Machine-learning estimates, not calculations

monoclinic HfO2 in P21/c, Al_Hf-P_O pair
functional: ML-predicted HSE06
complex binding energy for total charge -2: 0.59 eV